A fitted model's guesses

| formula | space group | case | theory | tunnelling percent of conductivity |
|---|---|---|---|---|
| orthorhombic O4RaSm2 | No. 62 | temp. 300 K | ML-r²SCAN | 9.2 |
| Na2SrSi3Se4S4 | P21/c | at 300 K | ML-r²SCAN | 44.6 |
| monoclinic N2O3Sc4 | No. 12 | temp. 300 K | ML-r²SCAN | 2.7 |
| monoclinic BaO8P2Si | No. 12 | temp. 300 K | ML-r²SCAN+U | 6.0 |